Predictions of a model fitted to DFT for possibly hypothetical materials (not simulated directly):

We ran ML-r2SCAN on the (103) surface of SrTiN2 (space group P4/nmm) (from the bulk band edges) and found that its ionization energy is 3.60 eV.